Rough figures, taken from calculations and perturbed at random.

With the approximate DFT-r2SCAN functional, the Em in the (2 0 1̄) plane (upper bound) for Co migration by the interstitial mechanism in Al2O3 (C2/m, θ-phase, charge 0, unpaired electrons: 1) works out to about 1.97 eV.
For reference, the approximate DFT-r2SCAN Em in the (2 0 1̄) plane (upper bound) for Niᵢ diffusion in aluminum oxide (C2/m, #12, θ-phase, neutral) is about 2.00 eV.
According to approximate DFT-r2SCAN, the Em in the (1 1 0) plane (upper bound) for the Sc–vacancy pair moving on the Ge sublattice in germania (P4₂/mnm, #136, rutile, -5 charge state) (remark: The guest and the vacancy have formal charges of one sign, so they may repel, and be kept together only by the definition) equals about 2.88 eV.
Here the upper limit on E_mig for 3D diffusion for Znᵢ diffusion in tungsten diselenide (P6₃/mmc, #194, bulk 2H, neutral) is given by approximate DFT-r2SCAN as about 3.5 eV.
Method: approximate DFT-r2SCAN; property: upper limit on E_mig for 3D diffusion; structure: Feᵢ diffusion in zirconium silicate (I4₁/amd, #141, zircon-type, +3 charge state, unpaired electrons: 5); value: 1.9 eV.
The upper limit on E_mig for 3D diffusion for Mg migration by the interstitial mechanism in BeO (P63mc, wurtzite, charge +2) (remark: In r2SCAN a form with the displaced host atom further from the guest, or the host further rearranged, lies up to 0.2 eV below the lowest compact form), according to approximate DFT-r2SCAN, is about 1.41 eV.
With the approximate DFT-r2SCAN functional, the upper limit on E_mig for 3D diffusion for Feᵢ diffusion in gallium nitride (+2 charge state, unpaired electrons: 4) works out to 0.83 eV.
Approximate DFT-r2SCAN puts the upper limit on E_mig for 3D diffusion for Feᵢ diffusion in hafnia (P2₁/c, #14, monoclinic, neutral, unpaired electrons: 2) at 2.83 eV.
For the vanadium–vacancy pair moving on the Ni sublattice in nickel monosilicide (Pnma, #62, orthorhombic) (remark: The search reached its limit of time before it had tried every likely hop, so a lower path is likelier than usual), we find the approximate DFT-r2SCAN upper limit on E_mig for 3D diffusion to be about 2.74 eV.
Within approximate DFT-r2SCAN, the upper limit on E_mig for 3D diffusion for Au migration by the interstitial mechanism in BeO (P63mc, wurtzite, charge -1) (remark: In r2SCAN a form with the displaced host atom further from the guest, or the host further rearranged, lies up to 0.3 eV below the lowest compact form) comes to 2.03 eV.
Approximate DFT-r2SCAN upper limit on E_mig for 3D diffusion for Auᵢ diffusion in LAO (R3̄c, #167, rhombohedral, -1 charge state): 1.66 eV.
Note that the approximate DFT-r2SCAN upper limit on E_mig for 3D diffusion for Pᵢ diffusion in yttrium fluoride (Pnma, #62, orthorhombic, +5 charge state) (remark: 1 of the search's elastic bands or relaxations gave no result, which could hide a lower path) is 3.47 eV.
The upper limit on E_mig for 3D diffusion obtained with approximate DFT-r2SCAN for Cuᵢ diffusion in beryllium oxide (P6₃mc, #186, wurtzite, +1 charge state) is 0.41 eV.
The approximate DFT-r2SCAN data give the upper limit on E_mig for 3D diffusion for Tiᵢ diffusion in zirconium dioxide (P2₁/c, #14, monoclinic, +4 charge state) as about 2.10 eV.
For the Sn–vacancy pair moving on the Hf sublattice in hafnia (P2₁/c, #14, monoclinic, -4 charge state), the approximate DFT-r2SCAN Em in the (1 0 0) plane (upper bound) is about 2.64 eV.
